Estimates for ideal, clean interfaces

crystal	functional	remark	work of separation W<sub>sep</sub> [J/m2]
orthorhombic CuTe(001) on trigonal CaMg<sub>2</sub>As<sub>2</sub>(10-11)	ML-predicted r²SCAN+rVV10	this method failed a lab check: work of separation	0.41
rock-salt ThSe(100) on marcasite-type NiSb<sub>2</sub>(101)	ML-predicted r²SCAN+rVV10	-	1.45
orthorhombic TiSi(001) on orthorhombic AlInN<sub>2</sub>(010) [wurtzite (10-10)]	ML-predicted r²SCAN+rVV10	this method failed a lab check: work of separation	2.23
rhombohedral Ag<sub>3</sub>AsSe<sub>3</sub>(11-20) on orthorhombic BaZnOS(110)	ML-predicted r²SCAN+rVV10	-	0.87
hexagonal FeSn(20-21) on hexagonal Ti(10-11)	ML-predicted r²SCAN+rVV10	-	3.48
Pm-3m ScAl3(111) on Fm-3m Pd(111)	ML-predicted r²SCAN+rVV10	-	4.41
Pm-3m TmMg(100) on P21/c TaON(100)	ML-predicted r²SCAN+rVV10	this method failed a lab check: work of separation	3.22
P-3m1 ZrS2(0001) on P63/mmc BaAgSb(0001)	ML-predicted r²SCAN+rVV10	-	0.72